Surrogate-model predictions for real and hypothetical materials (not first-principles results)

[ML-PBEsol] Ni2MnO4 in Fd-3m: intrinsic resistivity at 300 K = 47 μΩ cm
[ML-r2SCAN] TbCaAl3 in I4mm, (110)-oriented surface: electron work function = 3.66 eV
[ML-r2SCAN] Ta12Ag3SnW9C in I4mm: Drude plasma frequency = 3.60 eV
[ML-r2SCAN] MoSi2 on top of O-terminated diamond (100): interface energy = -1.45 J/m^2
[ML-r2SCAN] Ti5Sn3 on top of Ga2AsP (110): interface energy = -0.13 J/m^2
[ML-r2SCAN with HSE06 band edges] Ta5As4 on top of 6H-SiC (000-1) (remark: this method failed a lab check): n-SBH = 1.15 eV
[ML-HSEsol] ZnMnO4Ge2 in P42/mmc: E_form = -1.44 eV/atom
[ML-r2SCAN] Ni2Rh4Cu3 in C2/m: Drude plasma frequency = 4.02 eV
[ML-r2SCAN+rVV10 with HSE06 band edges] Fm-3m Au(110) on Fm-3m K2Te(111) (remark: this method failed a lab check): n-SBH = 0.84 eV
[ML-HSE06+SOC] InAlAs (6.25% In)/CdMgS (25% Cd) heterostructure, pseudomorphic on GaAs(001) (remark: this method failed a lab check): VBO (first layer relative to the second layer) = 1.90 eV
[ML-r2SCAN+rVV10] tetragonal Ti5Si4 (001) on hexagonal SrPd5 (10-10), fit 2 (remark: this method failed a lab check): work of interfacial separation = 4.57 J/m^2
[ML-r2SCAN+rVV10] amorphous Co40Sr29B19Fe12 oxide (remark: a learned potential made the glass): elastic modulus (E) = 60 GPa
[ML-r2SCAN+rVV10] SnSe2 (tin diselenide) in P-3m1, (0001)-oriented surface, from the bulk band edges: ionization energy = 6.30 eV
[ML-HSE06+SOC] Si0.5Ge0.5/Si0.125Ge0.875 on Si0.5Ge0.5(001) (remark: this method failed a lab check): CBO (second layer relative to the first layer) = 0.20 eV
[ML-HSE06] CaCu2O4 in I41/a, Eu on Cu's site (remark: further charges may be stable): (+1/0) donor level above the valence band = 1.48 eV
[ML-r2SCAN+rVV10 with HSE06 band edges] cubic NaF (100)/tetragonal CdSiAs2 (110) interface: VBO (film relative to the substrate) = -4.42 eV
[ML-r2SCAN with HSE06 band edges] TiRu on top of InAlAs2 (001) (remark: this method failed a lab check): n-SBH = 0.56 eV
[ML-r2SCAN+rVV10] amorphous Ge38Sb24Te38 (remark: a learned potential made the glass): formation energy = 0.09 eV/atom
[ML-r2SCAN+rVV10 with HSE06 band edges] film of Ce (001) on ZnTiO3 (0001): n-SBH = 0.69 eV
[ML-r2SCAN+rVV10] KGaTe2 in I4/mcm, (105)-oriented surface: surface energy σ = 0.37 J/m^2
[ML-r2SCAN] BaMn2AsP in I4mm: shear elastic modulus = 33.2 GPa
[ML-r2SCAN with hybrid band edges] amorphous In0.6Zr0.4O1.02Nb0.25 on GaN (remark: a learned potential made the glass; this method failed a lab check): conduction band discontinuity (insulator relative to the semiconductor) = -0.08 eV
[ML-HSE06] Zr2SnO6 in P42/mnm: E_form = -2.90 eV/atom
[ML-r2SCAN+rVV10] CaLa2Se2S in Immm, (011)-oriented surface: surface energy σ = 0.96 J/m^2